crystal & functional & interfacial energy [J/m²] \\
\hline
TiGa$_{3}$ on top of AlP(001) & ML-DFT-r2SCAN & 1.09 \\
Os on top of InGaP$_{2}$(001) & ML-DFT-r2SCAN & 1.50 \\